Estimates for ideal, clean interfaces

We ran surrogate r2SCAN+rVV10 on Fm-3m Ir(111) on Fd-3m LiGa(100) and found that its ideal work of separation (W_sep) is 3.37 J/m².

When Pnma YScO3(110) on Fd-3m Si(110) is calculated with surrogate r2SCAN+rVV10, the ideal work of separation (W_sep) is 1.72 J/m².

We ran surrogate r2SCAN+rVV10 on Hf(0001) on a monoclinic tungsten trioxide-type WO3(010) substrate (remark: this method failed a lab check: a work of adhesion's change between two substrates) and found that its separation work is 3.65 J/m².

We ran surrogate r2SCAN+rVV10 on a C15 ScNi2(111)/zinc-blende AlSb(111)B junction (remark: this method failed a lab check: work of separation) and found that its ideal work of separation (W_sep) is 2.66 J/m².

When a CrB-type TaB(010)/cubic ThN(111) junction is calculated with surrogate r2SCAN+rVV10, the ideal work of separation (W_sep) is 3.98 J/m².

We ran surrogate r2SCAN+rVV10 on a tetragonal Nb3B2(100)/zinc-blende ZnTe(110) junction (remark: this method failed a lab check: work of separation) and found that its ideal work of separation (W_sep) is 1.84 J/m².

We ran surrogate r2SCAN+rVV10 on P4/mmm MnGa(001) on Pnma BaBr2(101) (remark: this method failed a lab check: work of separation) and found that its ideal work of separation (W_sep) is 0.5 J/m².

When a β-Ba2TiO4(10-1)/pyrochlore Ca2Nb2O7(110) junction is calculated with surrogate r2SCAN+rVV10, the ideal work of separation (W_sep) is 1.13 J/m².

We ran surrogate r2SCAN+rVV10 on a hexagonal LaGa2(10-11)/hexagonal YGa2(0001) junction and found that its ideal work of separation (W_sep) is 1.99 J/m².

We ran surrogate r2SCAN+rVV10 on an AlB2-type YSi2(11-20)/cubic YbHg(110) junction and found that its ideal work of separation (W_sep) is 1.7 J/m².

When a pyrite-type PdSb2(111)/hexagonal TaB2(0001) junction is calculated with surrogate r2SCAN+rVV10, the ideal work of separation (W_sep) is 3.17 J/m².

When a tetragonal PdHg(101)/antiperovskite Ti3InN(100) junction is calculated with surrogate r2SCAN+rVV10, the ideal work of separation (W_sep) is 2.49 J/m².